At the ML-r2SCAN level, rhombohedral bismuth aluminum chloride (BiAlCl<sub>6</sub>) in R-3 shows a static relative permittivity of 9.
According to ML-r2SCAN+rVV10 with HSE06 band edges, interstitial H in WS2 in R3m (remark: further charges may be stable) has a (-1/0) thermodynamic transition level above the valence band edge of 1.3 eV.
According to ML-r2SCAN+rVV10 with HSE06 band edges, a film of orthorhombic Ru<sub>5</sub>Si<sub>3</sub>(110) on orthorhombic Ca<sub>2</sub>Si(001), fit 4 (remark: this method failed a lab check) has an electron barrier height of 0.6 eV.
At the ML-r2SCAN level, PtInAl in I4/m shows a predicted energy band gap of 0.0 eV.
According to ML-HSE06 + spin-orbit coupling, the In<sub>0.6875</sub>Ga<sub>0.3125</sub>As<sub>0.5625</sub>P<sub>0.4375</sub>/GaAs<sub>0.0625</sub>Sb<sub>0.9375</sub> heterojunction on a (110) GaAs substrate (remark: this method failed a lab check) has a ΔE<sub>v</sub> (In<sub>0.6875</sub>Ga<sub>0.3125</sub>As<sub>0.5625</sub>P<sub>0.4375</sub> relative to GaAs<sub>0.0625</sub>Sb<sub>0.9375</sub>) of -1.0 eV.
At the ML-HSE06 + spin-orbit coupling level, the Al<sub>0.1875</sub>Ga<sub>0.8125</sub>As/Al<sub>0.625</sub>Ga<sub>0.375</sub>As<sub>0.1875</sub>P<sub>0.8125</sub> heterojunction on a (110) InP substrate (remark: this method failed a lab check) shows a ΔE<sub>c</sub> (Al<sub>0.625</sub>Ga<sub>0.375</sub>As<sub>0.1875</sub>P<sub>0.8125</sub> relative to Al<sub>0.1875</sub>Ga<sub>0.8125</sub>As) of 0.2 eV.
According to ML-HSE06 with spin-orbit coupling where it matters, over all directions, orthorhombic Al<sub>3</sub>K<sub>6</sub>MgNa<sub>3</sub>Sb<sub>8</sub> in Ibam has an effective mass of electrons of 0.7 m₀.
According to ML-HSE06 + spin-orbit coupling, GaP0.375Sb0.625/In0.1875Al0.8125P on GaAs(110) (remark: this method failed a lab check) has a ΔE<sub>c</sub> (In<sub>0.1875</sub>Al<sub>0.8125</sub>P relative to GaP<sub>0.375</sub>Sb<sub>0.625</sub>) of 0.0 eV.
At the ML-PBEsol level, monoclinic palladium niobium oxide (PdNbO<sub>4</sub>) in P2<sub>1</sub>/c shows a G of 72 GPa.
According to ML-r2SCAN, LiCuHgZnBr6 in P2 has a high-frequency dielectric constant ε<sub>∞</sub> (r2SCAN) of 4.1.
According to ML-HSE06, antisite S on the Ce sublattice in triclinic Ce<sub>2</sub>S<sub>7</sub>Si<sub>2</sub> in P-1 (remark: further charges may be stable) has a (-1/0) thermodynamic transition level above the valence band edge of 1.3 eV.
According to ML-r2SCAN+rVV10, triclinic Br<sub>4</sub>C<sub>4</sub>S<sub>3</sub> in P-1 has an effective mass (holes) of 4 m₀.
According to ML-r2SCAN+rVV10, tetragonal barium indium tin telluride (BaIn<sub>2</sub>SnTe<sub>4</sub>) in P-42<sub>1</sub>c has a G of 13 GPa.
At the ML-r2SCAN with HSE06's shift level, amorphous Si68Ca17Y15 oxynitride with 50% N (remark: a learned potential made the glass; this method failed a lab check) shows a predicted Tauc-plot optical bandgap of 4.7 eV.
According to ML-r2SCAN, monoclinic Cl<sub>2</sub>CsF<sub>4</sub>H<sub>5</sub>O<sub>6</sub> in P2<sub>1</sub>/c has an effective mass (holes) of 17 m₀.
According to an ML model of a dielectric-dependent hybrid + spin-orbit coupling, the K<sub>0.5</sub>Na<sub>0.5</sub>Ta<sub>0.75</sub>Nb<sub>0.25</sub>O<sub>3</sub>/KNbO<sub>3</sub> heterojunction on a (001) La<sub>0.5</sub>Bi<sub>0.5</sub>Al<sub>0.75</sub>Sc<sub>0.25</sub>O<sub>3</sub> substrate (remark: this method failed a lab check) has a ΔE<sub>v</sub> (K<sub>0.5</sub>Na<sub>0.5</sub>Ta<sub>0.75</sub>Nb<sub>0.25</sub>O<sub>3</sub> relative to KNbO<sub>3</sub>) of -0.1 eV.
At the ML-r2SCAN+rVV10 with HSE06 band edges level, the monoclinic HfSe<sub>3</sub>(10-1)/cubic TiPtSn(100) interface shows a ΔE<sub>v</sub> (HfSe<sub>3</sub> relative to TiPtSn) of 0.2 eV.
According to ML-r2SCAN+rVV10 with HSE06 band edges, CuZn(110) on In2O3(0001) (corundum structure) has an electron barrier height of -0.3 eV.
According to ML-r2SCAN+rVV10, the pyrite-type PdSb<sub>2</sub>(100)/tetragonal SrMoO<sub>4</sub>(101) interface (remark: this method failed a lab check) has an ideal work of separation of 0.3 J m⁻².
At the ML-r2SCAN level, orthorhombic intermetallic NaAgRu in Pnma shows a G of 24 GPa.
At the ML-r2SCAN with HSE06 band edges level, the TiN/Si(110) interface (remark: this method failed a lab check) shows an electron barrier height of 0.5 eV.
At the ML-r2SCAN level, orthorhombic intermetallic Y<sub>6</sub>ZnAl<sub>5</sub> in Cmmm shows a bulk modulus of 66 GPa.
At the ML-r2SCAN+rVV10 level, hexagonal AgCl<sub>3</sub>F<sub>3</sub>MgRh in P-6m2 shows a ΔH<sub>f</sub> of -1.9 eV atom⁻¹.
At the ML-r2SCAN with HSE06 band edges level, Co replacing Ga in orthorhombic gallium vanadium oxide (GaVO<sub>4</sub>) in Cmcm (under the most favorable growth conditions for the defect) (remark: further charges may be stable) shows a defect formation energy at mid-gap of 0.6 eV.
According to ML-r2SCAN, Sc3NiIr2 in P4/mmm has a bulk modulus of 154 GPa.
According to ML-r2SCAN with HSE06 band edges, C replacing Bi in cubic intermetallic ScNiBi in F-43m (under the most favorable growth conditions for the defect) (remark: further charges may be stable) has a defect formation energy at mid-gap of 4.1 eV.
According to ML-r2SCAN with HSE06's shift, amorphous Si48La47N5 oxide (remark: a learned potential made the glass; this method failed a lab check) has a predicted Tauc-plot optical bandgap of 5.9 eV.
At the ML-r2SCAN level, a crystalline Y<sub>3</sub>CoC<sub>4</sub> gate on a-HfO<sub>2</sub>, with 7 interfacial O atoms per nm² (remark: a learned potential made the glass; this method failed a lab check) shows a metal gate effective work function of 3.6 eV.
According to ML-r2SCAN, orthorhombic intermetallic Y<sub>2</sub>Zn<sub>5</sub>Sc in Cmcm has a predicted energy band gap of 0.0 eV.
At the ML-r2SCAN+rVV10 with HSE06 band edges level, P63/m Si3N4(10-10) on Fm-3m SnTe(100) shows a ΔE<sub>v</sub> (Si<sub>3</sub>N<sub>4</sub> relative to SnTe) of -2.6 eV.
At the ML-HSE06 + spin-orbit coupling level, the Hg<sub>0.3125</sub>Zn<sub>0.6875</sub>S<sub>0.375</sub>Te<sub>0.625</sub>/Al<sub>0.625</sub>Ga<sub>0.375</sub>As<sub>0.4375</sub>Sb<sub>0.5625</sub> heterojunction on a (001) InP substrate (remark: this method failed a lab check) shows a ΔE<sub>c</sub> (Al<sub>0.625</sub>Ga<sub>0.375</sub>As<sub>0.4375</sub>Sb<sub>0.5625</sub> relative to Hg<sub>0.3125</sub>Zn<sub>0.6875</sub>S<sub>0.375</sub>Te<sub>0.625</sub>) of 0.7 eV.
At the ML-r2SCAN+rVV10 with HSE06 band edges level, P replacing Se in cubic strontium selenide (SrSe) in Fm-3m (under the most favorable growth conditions for the defect) (remark: further charges may be stable) shows a defect formation energy at mid-gap of 0.8 eV.